K4SrF3 (I-43m) was studied in ML-r²SCAN, where its formation energy equals -2.25 eV atom⁻¹.
In₂Si₂O₇(010) on top of Bi₂Te₃(0001) was studied in ML-r2SCAN+rVV10 (remark: this method failed a lab check), where its ideal work of separation (W_sep) equals 0.50 J/m².
Within ML-r²SCAN, hexagonal CNb₂Sn₂ (No. 194) is found to have a formation energy of -0.33 eV atom⁻¹.
monoclinic Ca₃Bi₆H₃₂C₁₀Se₆N₆ (No. 5) was studied in ML-r2SCAN+rVV10, where its m_e* equals 0.72 m₀.
monoclinic Al₁₈Ga₂₀HfTi₃Zr₆ (No. 10) was studied in ML-r²SCAN, where its predicted electronic band gap equals 0.00 eV.
Within ML-r²SCAN, trigonal Au₃Ir₃O₇Ru₂Th₆ (No. 162) is found to have a formation energy of -2.29 eV atom⁻¹.
the In₀.₇₅Ga₀.₂₅As₀.₉₃₇₅P₀.₀₆₂₅/InₓGa₁₋ₓP (x = 0.375) heterojunction on a (001) Al₀.₄₃₇₅Ga₀.₅₆₂₅P substrate was studied in ML-HSE06 + SOC (remark: this method failed a lab check), where its conduction band step from In₀.₇₅Ga₀.₂₅As₀.₉₃₇₅P₀.₀₆₂₅ to In₀.₃₇₅Ga₀.₆₂₅P equals 0.68 eV.
amorphous Sb39Ni12Te26As23 was studied in ML-r2SCAN+rVV10 (remark: a learned potential made the glass), where its Young modulus equals 30.0 GPa.
Within ML-r2SCAN+rVV10, tetragonal Al₂S₅Sr₄Te₂ (No. 127) is found to have a m_e* of 1.17 m₀.
orthorhombic AlF₅Hg₂ (No. 38) was studied in ML-r²SCAN (remark: without LO-TO splitting), where its maximum zone-center phonon frequency (no LO-TO splitting) equals 660 cm⁻¹.
Within ML-r²SCAN, orthorhombic F₁₆MgSb₂Xe₂ (No. 55) is found to have a r2SCAN high-frequency relative permittivity of 2.14.
Within ML-r2SCAN+rVV10 with HSE06 band edges, a hydrogen interstitial (Hᵢ) in monoclinic InSe₂ (No. 14) (in the growth limit that most favours this defect) (remark: further charges may be stable) is found to have a formation energy with the Fermi level at midgap of 1.17 eV.